Task: estimate the ML-r²SCAN+rVV10 with HSE06 band edges result for the Zr(Er) defect in ErNaCs2Cl6 (Fm-3m, No. 225) (remark: further charges may be stable; 4f levels left out).
Answer: charge-state transition level (+/0) referenced to the VBM 4.13 eV

Q: What does ML-DD-RSH-CAM give for the N(O) defect in monoclinic MgBa2Si2O7 (remark: further charges may be stable)?
A: The charge-state transition level (+/0) referenced to the VBM is 2.23 eV.

Task: estimate the ML-DFT-HSE06 result for the H(i) defect in InSb (F-43m, No. 216) (remark: further charges may be stable).
Answer: charge-state transition level (+/0) referenced to the VBM 0.39 eV

Task: estimate the ML-r²SCAN with HSE06 band edges result for a vanadium-on-Nd antisite in tetragonal VNdO4 (remark: further charges may be stable; 4f levels left out).
Answer: charge-state transition level (+/0) referenced to the VBM 2.34 eV

Task: estimate the ML-DFT-HSE06 result for Ni on Zn's site in ZnAl2SiN4 (I-42m) (remark: further charges may be stable).
Answer: charge-state transition level (+/0) referenced to the VBM 1.05 eV

Task: estimate the ML-DFT-HSE06 result for the Sb(Se) defect in ordered SrSe0.5S0.5 (R-3m, No. 166) (remark: further charges may be stable).
Answer: charge-state transition level (+/0) referenced to the VBM 0.63 eV

Task: estimate the ML-DFT-HSE06 result for the Ti(Nd) defect in MoNdO4Cl (P-1, No. 2) (remark: further charges may be stable; 4f levels left out).
Answer: charge-state transition level (+/0) referenced to the VBM 2.30 eV

Task: estimate the ML-DFT-HSE06 result for the H(i) defect in W3Sc2O12 (Pbcn, No. 60) (remark: further charges may be stable).
Answer: charge-state transition level (+/0) referenced to the VBM 4.39 eV

Task: estimate the ML-DFT-HSE06 result for the O(S) defect in YPSe3S (P-1, No. 2) (remark: further charges may be stable).
Answer: charge-state transition level (+/0) referenced to the VBM 0.13 eV

Task: estimate the ML-DFT-HSE06 result for the Zn(Ta) defect in weberite-type TaY3O7 (C222_1, No. 20) (remark: further charges may be stable).
Answer: charge-state transition level (+/0) referenced to the VBM 0.55 eV

Task: estimate the ML-DD-RSH-CAM result for the Nb(Sn) defect in SnS2 (P6_3mc, No. 186) (remark: further charges may be stable).
Answer: charge-state transition level (+/0) referenced to the VBM 1.28 eV

Task: estimate the ML-r²SCAN with HSE06 band edges result for Si on Ga's site in In3GaO6 (Ia-3) (remark: further charges may be stable).
Answer: charge-state transition level (+/0) referenced to the VBM 2.73 eV